Estimates for ideal, clean interfaces

{"compound": "α-CaF2(110) deposited on palmierite-type Sr3V2O8(01-12)", "method": "ML-estimated r2SCAN+rVV10", "work of separation [J/m²]": 1.05}
{"compound": "trigonal Ta2C(01-11) deposited on hexagonal close-packed Lu(10-11)", "method": "ML-estimated r2SCAN+rVV10", "work of separation [J/m²]": 3.43}
{"compound": "Cmcm Sr2Ta2O7(010) on Cmcm DyCl3(001)", "method": "ML-estimated r2SCAN+rVV10", "work of separation [J/m²]": 0.26}
{"compound": "fluorite-type PtIn2(111) deposited on orthorhombic Hf3AlN(001)", "method": "ML-estimated r2SCAN+rVV10", "work of separation [J/m²]": 2.21}
{"compound": "Zr(0001) on Mo2N(100) (anti-anatase structure)", "method": "ML-estimated r2SCAN+rVV10", "remark": "this method has passed no lab check, and failed one on pairs that react", "work of separation [J/m²]": 4.49}
{"compound": "SrMoO4(112) with a Cu(111) overlayer", "method": "ML-estimated r2SCAN+rVV10", "remark": "this method failed a lab check: a work of adhesion's change between two substrates", "work of separation [J/m²]": 0.7}
{"compound": "3C-Ag(110) deposited on cubic BeSe(110)", "method": "ML-estimated r2SCAN+rVV10", "remark": "this method failed a lab check: work of separation", "work of separation [J/m²]": 0.68}
{"compound": "Fddd Ag2SeO4(001) on Cmc21 Al4CO4(110)", "method": "ML-estimated r2SCAN+rVV10", "work of separation [J/m²]": 1.12}
{"compound": "cubic TiRu(110) deposited on tetragonal ZnSnAs2(110)", "method": "ML-estimated r2SCAN+rVV10", "remark": "this method failed a lab check: work of separation", "work of separation [J/m²]": 2.63}
{"compound": "I4/mmm NbGa3(101) on Pm-3m Ba3SnO(100)", "method": "ML-estimated r2SCAN+rVV10", "work of separation [J/m²]": 1.73}
{"compound": "R3m BaTiO3(11-20) on F-43m TiCoSb(100)", "method": "ML-estimated r2SCAN+rVV10", "work of separation [J/m²]": 1.48}
{"compound": "cubic Ca(110) deposited on hexagonal Mg(10-10)", "method": "ML-estimated r2SCAN+rVV10", "work of separation [J/m²]": 1.14}
{"compound": "tetragonal Cr5B3(001) deposited on cubic Pd3Sn(100)", "method": "ML-estimated r2SCAN+rVV10", "work of separation [J/m²]": 4.84}
{"compound": "tetragonal Sn(110) deposited on tetragonal Ta3B2(110)", "method": "ML-estimated r2SCAN+rVV10", "work of separation [J/m²]": 3.14}
{"compound": "body-centered cubic Ta(110) deposited on CrB-type NiB(111)", "method": "ML-estimated r2SCAN+rVV10", "work of separation [J/m²]": 5.1}
{"compound": "tetragonal ZrSiSe(001) deposited on Cu3Au-type NbIr3(100)", "method": "ML-estimated r2SCAN+rVV10", "work of separation [J/m²]": 2.05}
{"compound": "fcc Cu(110) deposited on rhombohedral NaErS2(10-14)", "method": "ML-estimated r2SCAN+rVV10", "remark": "this method failed a lab check: work of separation", "work of separation [J/m²]": 1.18}
{"compound": "TiAl-terminated Ti3AlN(001) with a Be(0001) overlayer", "method": "ML-estimated r2SCAN+rVV10", "remark": "this method has passed no lab check, and failed one on pairs that react", "work of separation [J/m²]": 2.88}
{"compound": "hexagonal Nb2AlC(0001) deposited on pyrite-type PdAs2(111)", "method": "ML-estimated r2SCAN+rVV10", "work of separation [J/m²]": 3.95}
{"compound": "face-centered cubic Al(111) deposited on cubic AlP(111)A", "method": "ML-estimated r2SCAN+rVV10", "remark": "this method failed a lab check: work of separation", "work of separation [J/m²]": 1.4}
{"compound": "hexagonal MoP(10-11) deposited on δ-TaNi3(010)", "method": "ML-estimated r2SCAN+rVV10", "work of separation [J/m²]": 4.67}
{"compound": "Fm-3m Rh(100) on P63/mmc Na3Sb(0001)", "method": "ML-estimated r2SCAN+rVV10", "remark": "this method failed a lab check: work of separation", "work of separation [J/m²]": 1.66}
{"compound": "Pm-3m TbZn(100) on Fm-3m VH2(111)", "method": "ML-estimated r2SCAN+rVV10", "work of separation [J/m²]": 2.67}
{"compound": "β-Co(110) deposited on orthorhombic PtGe2(101)", "method": "ML-estimated r2SCAN+rVV10", "work of separation [J/m²]": 3}